Surrogate-model predictions

With ML-r2SCAN, we obtain for Nb on interstitial sites [+5] in monoclinic ZrO2 an energy barrier for diffusion (excluding formation) of 2.15 eV. Calculations on the interstitial Pd atom carrying total charge 0 in zinc-blende ZnS with ML-r2SCAN yield a migration barrier of 0.63 eV. Calculations on B atom at an interstitial site in the -1 charge state in bulk 2H-WSe2 with ML-r2SCAN yield a diffusion barrier of 1.28 eV. Calculations on vacancy-mediated Ge_Ir (V_Ir partner) in Ir in Fm-3m (fcc) with estimated r2SCAN yield a kinetic barrier to long-range diffusion of 2.1 eV. Calculations on vacancy-mediated As diffusion in HfO2 in Pca21 (polar orthorhombic, on Hf's site, paired with a vacancy of Hf, charge -3) with ML-HSE06 yield a migration enthalpy of 3.12 eV. Calculations on vacancy-mediated Re diffusion in Ge in Fd-3m (diamond-cubic, on Ge's site, paired with a vacancy of Ge, charge +1) with estimated r2SCAN yield a migration enthalpy of 1.86 eV. Calculations on Ti atom at an interstitial site in charge state +2 in In2O3 in Ia-3 (bixbyite) with ML-estimated r2SCAN yield a migration barrier of 1.66 eV. Calculations on interstitial Au atoms, q = +1 in GaSb in F-43m (zinc-blende) with estimated r2SCAN yield a hopping barrier for long-range diffusion of 0.32 eV. With surrogate HSE06, we obtain for mobile interstitial P in the +5 charge state in Cu2O (cuprite) a migration barrier of 1.61 eV. With ML-predicted r2SCAN, we obtain for vacancy-assisted Sb on Ag sites (with V_Ag) in Ag in Fm-3m (fcc) a migration barrier of 0.59 eV. Calculations on the +1 state of interstitial Re atoms in Sc2O3 in Ia-3 (bixbyite) with ML-r2SCAN yield an energy barrier for diffusion (excluding formation) of 2.42 eV. With estimated r2SCAN, we obtain for the Sb_Zr-V_Zr pair in rock-salt ZrN an energy barrier for diffusion (excluding formation) of 3.44 eV. With ML-estimated r2SCAN, we obtain for interstitial Ar with charge 0 in AlN in P63mc (wurtzite) a kinetic barrier to long-range diffusion of 0.88 eV. Calculations on vacancy-assisted O on Au sites (with V_Au) in Au in Fm-3m (fcc) with ML-r2SCAN yield a migration barrier of 0.4 eV. With ML-predicted r2SCAN, we obtain for K_Al bound to a nearest-neighbour Al vacancy in Al (fcc) a migration barrier of 1.65 eV. Calculations on migration of interstitial Ta in ZnTe in F-43m (zinc-blende, charge +4) with estimated r2SCAN yield a migration barrier of 1.72 eV. Calculations on interstitially diffusing Ge in charge state +2 in Y3Al5O12 in Ia-3d (garnet) with ML-HSE06 yield a rate-limiting migration barrier of 1.03 eV. Calculations on Ti_i in charge state +4 in SiC (4H) with ML-estimated r2SCAN yield a migration barrier of 2.43 eV. Calculations on As_i, q = +1 in θ-Al2O3 with ML-predicted r2SCAN yield a long-range migration barrier of 0.43 eV. With ML-predicted r2SCAN, we obtain for Ti-site C with an adjacent Ti vacancy in C54 TiSi2 a long-range migration barrier of 3.48 eV. Calculations on Mo in interstitial configuration with charge +3 in quartz-type GeO2 with ML-r2SCAN yield a long-range migration barrier of 1.04 eV. With ML-estimated HSE06, we obtain for vacancy-assisted As on Si sites (with V_Si) carrying total charge +1 in silicon a migration energy of 1.23 eV. Calculations on vacancy-assisted Si on As sites (with V_As) [+2] in zinc-blende GaAs with ML-estimated r2SCAN yield a long-range migration barrier of 2.17 eV. Calculations on As on interstitial sites in the +1 charge state in fluorite CaF2 with ML-predicted r2SCAN yield an activation energy for migration of 1.13 eV. Calculations on the 0 state of mobile interstitial Sn in orthorhombic Si2N2O with estimated r2SCAN yield a kinetic barrier to long-range diffusion of 0.9 eV. Calculations on migration of interstitial titanium in BeO in P63mc (wurtzite, charge +2) with surrogate r2SCAN yield an energy barrier for diffusion (excluding formation) of 1.28 eV. With ML-HSE06, we obtain for interstitial Mo atoms, q = 0 in litharge-type SnO a migration barrier of 1.08 eV. Calculations on interstitially diffusing Co, q = +2 in MgO in Fm-3m (rock-salt) with estimated r2SCAN yield a migration barrier of 0.48 eV. With ML-r2SCAN, we obtain for He in interstitial configuration carrying total charge 0 in Ga2O3 in C2/m (β-phase) a rate-limiting migration barrier of 0.56 eV. With ML-r2SCAN, we obtain for Cl on N moving with a neighbouring V_N carrying total charge +1 in BN in P63/mmc (hexagonal) a migration barrier of 5.64 eV. With ML-predicted r2SCAN, we obtain for the interstitial Ru atom carrying total charge +3 in InP (zinc-blende) a migration energy of 1.4 eV. With ML-estimated HSE06, we obtain for O-site Si with an adjacent O vacancy carrying total charge 0 in La2O3 (hexagonal) a migration barrier of 2.08 eV.